Cu2FeGeSe4 in P21, V_Se center, growth conditions giving the lowest defect formation energy; ML-r2SCAN with HSE06 band edges (remark: further charges may be stable); E_form (E_F at midgap): 1.6 eV
Mg2CdSnS4 in I-42m, Ir_Sn center, growth conditions giving the lowest defect formation energy; ML-r2SCAN with HSE06 band edges (remark: further charges may be stable); E_form (E_F at midgap): 2.4 eV
In3AlO6 in Ia-3, H_i center; an ML model of the study of a defect (r2SCAN, against HSE06's band edges) (remark: further charges may be stable); E_f(defect) at E_F = (E_V + E_C)/2 for the most favorable chemical potentials: -0.1 eV
BaGeSiS4 in P21/m, Cd on Ge's site, in the growth that favours it most; ML-r2SCAN+rVV10 with HSE06 band edges (remark: further charges may be stable); E_form (E_F at midgap): 0.4 eV
W2MoCl6 in Cmce, H_i center; an ML model of the study of a defect (r2SCAN+rVV10, against HSE06's band edges) (remark: further charges may be stable); E_f(defect) at E_F = (E_V + E_C)/2 for the most favorable chemical potentials: 2.0 eV
germanium diselenide in Fdd2, Cr_Ge center; an ML model of the study of a defect (r2SCAN+rVV10, against HSE06's band edges) (remark: further charges may be stable); E_f(defect) at E_F = (E_V + E_C)/2 for the most favorable chemical potentials: 1.3 eV
CaAl2O4 in P21/c, Li on Ca's site, in the growth that favours it most; ML-r2SCAN with HSE06 band edges (remark: further charges may be stable); E_form (E_F at midgap): 0.9 eV
copper tantalum sulfide in P-43m, V_Cu center, growth conditions giving the lowest defect formation energy; ML-r2SCAN with HSE06 band edges (remark: further charges may be stable); E_form (E_F at midgap): 0.0 eV
Ag2CdSnSe2S2 in C2, C_i center; an ML model of the study of a defect (r2SCAN+rVV10, against HSE06's band edges) (remark: further charges may be stable); E_f(defect) at E_F = (E_V + E_C)/2 for the most favorable chemical potentials: 3.9 eV
LiCl·H2O in Cmcm, Cl_i center, growth conditions giving the lowest defect formation energy; ML-r2SCAN with HSE06 band edges (remark: further charges may be stable); E_form (E_F at midgap): 2.5 eV
CaGeSeO6 in P312, F_O center, growth conditions giving the lowest defect formation energy; ML-r2SCAN with HSE06 band edges (remark: further charges may be stable); E_form (E_F at midgap): 0.9 eV
Rb2PtTeSe in Imm2, Bi_Pt center, growth conditions giving the lowest defect formation energy; ML-r2SCAN with HSE06 band edges (remark: further charges may be stable); E_form (E_F at midgap): 1.3 eV